# Properties predicted by machine learning for known or invented materials

When Sn-terminated Zr2SnC(0001) covered by Mo(110) is calculated with ML-r²SCAN+rVV10 (remark: this method failed a lab check), the interfacial cleavage energy is 3.5 J m⁻².
We ran ML-r²SCAN with HSE06 band edges on Ta3Sn on Ge(111) (remark: this method failed a lab check) and found that its Schottky barrier height for electrons is 0.6 eV.
When BeS(111)B (F-43m) covered by OsAl2(001) (I4/mmm) is calculated with ML-r²SCAN+rVV10 with HSE06 band edges, the valence-band edge of OsAl2 above that of BeS is 2.1 eV.
When an At-on-Se substitution (AtSe) in In2GeSe [I-42d, No. 122] (in the growth that favours it most) is calculated with ML-r²SCAN+rVV10 with HSE06 band edges (remark: further charges may be stable), the midgap formation energy is 0.3 eV.